Within ML-r2SCAN+U, Sr3Mn2ScSn9 (space group P-3m1, trigonal) is found to have a bulk modulus of 48 GPa.

1L α-In2Se3 (tetrahedral In down) on a Re (0001) electrode was studied in ML-r2SCAN+rVV10 with HSE06 band edges (remark: this method failed a lab check), where its electron barrier equals 0.1 eV.

Within ML-DFT-r2SCAN, a stack with a mixed oxide of cesium (75%) and tantalum (25%) between amorphous SiO2 and amorphous HfO2 (remark: a learned potential made the glass; this method failed a lab check; the HfO2 is largely crystalline) is found to have a threshold shift of -1.68 V.

Within ML-DFT-r2SCAN, LaSi2 (space group P3m1, trigonal) is found to have a mean linear thermal expansion at 300 K of 13 ppm/K.